formula	space group	functional	result
BaMgO₅Y₂	Pnma	ML-r²SCAN, quasi-harmonic to first order	r2SCAN-calculated average linear thermal expansivity at T = 300 K 11 ppm/K
Ba₂BeS₉Te₂	P-1	ML-r²SCAN, quasi-harmonic to first order	r2SCAN-calculated average linear thermal expansivity at T = 300 K 20 ppm/K
IrTe₄Ti	P2/m	ML-r²SCAN, quasi-harmonic to first order	r2SCAN-calculated average linear thermal expansivity at T = 300 K 14 ppm/K
BiZr₂	I4/mmm	ML-r²SCAN	mean linear CTE at 300 K 9 ppm/K
Bi₁₈Co₆In	Pmmn	ML-r²SCAN, quasi-harmonic to first order	r2SCAN-calculated average linear thermal expansivity at T = 300 K 14 ppm/K
GeMoO₁₂Sr₇	P4₂/mnm	ML-r²SCAN, quasi-harmonic to first order	r2SCAN-calculated average linear thermal expansivity at T = 300 K 11 ppm/K
B₂Gd₃O₉Sc	R-3	ML-r²SCAN, quasi-harmonic to first order	r2SCAN-calculated average linear thermal expansivity at T = 300 K 7 ppm/K
Br₁₂La₇N	C2/c	ML-r²SCAN, quasi-harmonic to first order	r2SCAN-calculated average linear thermal expansivity at T = 300 K 17 ppm/K
AsCdP	I2₁2₁2₁	ML-r²SCAN, quasi-harmonic to first order	r2SCAN-calculated average linear thermal expansivity at T = 300 K 9 ppm/K
Ga₄Ge₃	P6₃/m	ML-r²SCAN	mean linear CTE at 300 K 11 ppm/K
Ba5In2Sb6	Pbam	ML-r²SCAN+rVV10, quasi-harmonic to first order	r2SCAN-calculated average linear thermal expansivity at T = 300 K 14 ppm/K
Gd3S	R32	ML-r²SCAN, quasi-harmonic to first order	r2SCAN-calculated average linear thermal expansivity at T = 300 K 11 ppm/K